Machine-learning estimates, not calculations

crystal & method & remark & work of separation [J m-2] \\
\hline
tetragonal Pt$_3$Ge(211) on cubic ZnS(110) & surrogate r²SCAN+rVV10 & this method failed a lab check: work of separation & 1.3 \\
tetragonal Ba$_4$As$_2$O(110) on hexagonal CdSe(10$\bar{1}$0) & surrogate r²SCAN+rVV10 & - & 0.7 \\
I4/mcm CuAl2(211) on P63/mmc MnBi(10-10) & surrogate r²SCAN+rVV10 & - & 1.3 \\
rhombohedral BaTiF$_6$(01$\bar{1}$2) on rock-salt KI(100) & surrogate r²SCAN+rVV10 & - & 0.3 \\